# Predictions of a model fitted to DFT for possibly hypothetical materials (not first-principles results)

formula  symmetry  method  predicted electronic band gap [eV]
monoclinic RbCu2Sc3Te6  C2/m  ML-r2SCAN+rVV10  0.3